Estimates for ideal, clean interfaces

Compound, Theory, Remark, Work of separation [J/m²]
Cmce CoGe2(110) on R-3m LiPb(11-20), ML-predicted r²SCAN+rVV10, -, 1.6
P-3m1 Ni2In3(10-10) on F-43m BN(111)B, ML-predicted r²SCAN+rVV10, this method failed a lab check: work of separation, 3.07
Co2MnGa (110)/Co2AlSi2 (11-20) junction, ML-predicted r²SCAN+rVV10, -, 3.93
TiO (20-1)/BaZrO3 (100) junction, ML-predicted r²SCAN+rVV10, this method failed a lab check: work of separation, 2.57